Machine-learning estimates, not calculations

crystal	method	remark	result
Mo2C(010) (Pbcn) on a Ti6O(10-10) (P-31c) substrate	ML-predicted r²SCAN+rVV10	-	work of separation (WoS) 6.33 J/m²
YZn(110) (Pm-3m) on a TiSi2(021) (Cmcm) substrate	ML-predicted r²SCAN+rVV10	-	work of separation (WoS) 2.96 J/m²
K(110) (Im-3m) on a ZrO2(110) (Pca2_1) substrate	ML-predicted r²SCAN+rVV10	this method failed a lab check: work of separation	work of separation (WoS) 0.67 J/m²
R-3m Bi(01-12) on P6/mmm HfB2(11-20)	ML-predicted r²SCAN+rVV10	-	work of separation (WoS) 1.97 J/m²
KNdS2(0001) (R-3m) on a MgO2H2(0001) (P-3m1) substrate	ML-predicted r²SCAN+rVV10	-	work of separation (WoS) 0.26 J/m²
HgPo(100) (Fm-3m) on an As(0001) (R-3m) substrate	ML-predicted r²SCAN+rVV10	-	work of separation (WoS) 0.49 J/m²
NdMg2(100) (Fd-3m) on a Rh(100) (Fm-3m) substrate	ML-predicted r²SCAN+rVV10	-	work of separation (WoS) 4.11 J/m²
Sb(0001)/BeAl2O4(101) interface	ML-predicted r²SCAN+rVV10	this method failed a lab check: a work of adhesion's change between two substrates	interfacial cleavage energy 0.39 J/m²
Zr(10-11) (P6_3/mmc) on an AlInP2(112) (P-4m2) [zincblende (110)] substrate	ML-predicted r²SCAN+rVV10	this method failed a lab check: work of separation	work of separation (WoS) 2.74 J/m²
CoB(210) (Pnma) on a Si(110) (Fd-3m) substrate	ML-predicted r²SCAN+rVV10	this method failed a lab check: work of separation	work of separation (WoS) 3.28 J/m²
Tm2O3(110) (Ia-3) on a LaOF(100) (P4/nmm) substrate	ML-predicted r²SCAN+rVV10	-	work of separation (WoS) 1.45 J/m²
YPd3(100) (Pm-3m) on a Ti5Te4(110) (I4/m) substrate	ML-predicted r²SCAN+rVV10	-	work of separation (WoS) 1.97 J/m²
I41/amd YSi2(001) on Cmc21 Bi2SiO5(110)	ML-predicted r²SCAN+rVV10	this method failed a lab check: work of separation	work of separation (WoS) 0.82 J/m²
MoO2(101) (P4_2/mnm) on a Dy(10-10) (P6_3/mmc) substrate	ML-predicted r²SCAN+rVV10	-	work of separation (WoS) 3.98 J/m²
ZrPtGe(001) (Pnma) on a Ba2ZnN2(101) (I4/mmm) substrate	ML-predicted r²SCAN+rVV10	this method failed a lab check: work of separation	work of separation (WoS) 2.05 J/m²
TiSi(001) (Pnma) on a SrCuAs(0001) (P6_3/mmc) substrate	ML-predicted r²SCAN+rVV10	this method failed a lab check: work of separation	work of separation (WoS) 0.91 J/m²
P4/nmm LaOCl(001) on R3m ZrCl2(0001)	ML-predicted r²SCAN+rVV10	-	work of separation (WoS) 0.23 J/m²
AlTi4N3(0001) (P6_3/mmc) on an AgScSe2(10-10) (P-3m1) substrate	ML-predicted r²SCAN+rVV10	this method failed a lab check: work of separation	work of separation (WoS) 2.9 J/m²
Fm-3m Co(110) on P63mc AlN(11-20)	ML-predicted r²SCAN+rVV10	this method failed a lab check: work of separation	work of separation (WoS) 2.24 J/m²
Ac(100) (Fm-3m) on a Ta(111) (Im-3m) substrate	ML-predicted r²SCAN+rVV10	-	work of separation (WoS) 2.85 J/m²
YbPd(111) (Pm-3m) on a ScSi(001) (Cmcm) substrate	ML-predicted r²SCAN+rVV10	-	work of separation (WoS) 2.59 J/m²
TbMg(110) (Pm-3m) on a DyNiSb(110) (F-43m) substrate	ML-predicted r²SCAN+rVV10	this method failed a lab check: work of separation	work of separation (WoS) 1.94 J/m²
BaZnO2(10-10) (P3_121) on a Ho2O2Se(0001) (P-3m1) substrate	ML-predicted r²SCAN+rVV10	-	work of separation (WoS) 1.27 J/m²
Fm-3m PrN(100) on Fd-3m Bi2Sn2O7(110)	ML-predicted r²SCAN+rVV10	-	work of separation (WoS) 1.23 J/m²